Predictions of a model fitted to DFT for materials that may not exist (not simulated directly).

ML-r2SCAN run on tetragonal SnRh4Ge4 [I4/m] finished: lowest plasma frequency = 3.06 eV
ML-r2SCAN+rVV10 with HSE06 band edges run on rhombohedral Mg4Ge3As3P5 [R-3m], Sb_Ge defect, in the growth limit that most favours this defect (remark: further charges may be stable) finished: formation energy with Fermi level at valence band top (charge +1) = 0.43 eV
ML-r2SCAN run on cubic TiZn3N4 (2 1 1) surface [Pm-3m] finished: tensile surface stress averaged over directions = 1.11 N/m
ML-r2SCAN+rVV10 run on tetragonal FrLiTe [P4/nmm] finished: density = 5.58 g/cm³
ML-r2SCAN run on monoclinic TbGeO3Cl [C2/m] (remark: 4f levels left out) finished: estimated least direct gap slope with log volume = -4.37 eV
ML-r2SCAN run on rhombohedral SrCaLu4S8 [R3m] finished: r2SCAN gap without the coupling = 2.85 eV
ML-r2SCAN run on cubic Zn4O3S [P-43m] finished: hole polaron binding = 113 meV
ML-r2SCAN+U run on rhombohedral Ni3TeO6 [R-3], T = 300 K finished: lattice thermal diffusivity = 3.15 mm²/s
ML-r2SCAN+rVV10 run on hexagonal KGa4N4 [P-6m2] finished: density = 5.20 g/cm³
ML-r2SCAN run on orthorhombic CeLuZnIrF9 [Pbam] finished: vibrational free energy (100 K) = 42.3 meV/atom
ML-r2SCAN run on monoclinic Nb5Ni4Co [C2/m] finished: Debye temperature = 370 K
ML-r2SCAN+rVV10 run on rhombohedral BiInSe2 [R3m], T = 300 K finished: lattice thermal conductivity (c) = 0.59 W/(m K)